A fitted model's guesses for materials that may not exist.

Calculations on Ti2GaNi (211) (space group No. 225) with ML-r2SCAN+rVV10 yield a work function of 4.00 eV.

Calculations on magnesium pyrovanadate (100) (space group No. 5) with ML-r2SCAN+U+rVV10 yield an ionization potential of 8.09 eV.

With ML-r2SCAN with HSE06 band edges, we obtain for W5Si3 on Si(111), with segregated Ba (remark: this method failed a lab check) an electron barrier of 0.32 eV.

With ML-r2SCAN with hybrid band edges, we obtain for amorphous Si0.6Al0.4O0.72P0.72/GaN (remark: a learned potential made the glass; this method failed a lab check) an electron barrier of 2.32 eV.

Calculations on CaSnTeS (space group R3m) with ML-HSE06+D3 yield an electronic permittivity of 10.8.

Calculations on RaCdSiTe5 (space group No. 12) with ML-r2SCAN yield a mean lattice thermal conductivity with one isotope of each element at 300 K by the Boltzmann equation in r2SCAN of 0.37 W/(m K).

Calculations on the K2O (110)/SrSb2O6 (10-12) heterojunction with ML-r2SCAN+rVV10 with HSE06 band edges yield a valence offset (film less substrate) of 2.87 eV.

With ML-r2SCAN, we obtain for the (001) surface of RaCN2 (space group I4/mcm) a surface energy of 0.54 J/m².

With ML-r2SCAN+rVV10, we obtain for SrZnSbH (11-22) (space group No. 156) a surface energy of 0.80 J/m².

Calculations on sodium vacancy hopping in Cs2NaI3 (space group No. 164) (ion charge: 1, path: the easiest) with ML-r2SCAN+rVV10 on a learned potential's paths yield a migration barrier of 0.58 eV.

With ML-r2SCAN+rVV10, we obtain for InGa4As5 (102) (space group No. 4) an ionization potential of 5.18 eV.

Calculations on amorphous Hf58Ti34Mg8 oxide with ML-r2SCAN with HSE06's shift (remark: a learned potential made the glass; this method failed a lab check) yield an estimated Tauc gap of 4.29 eV.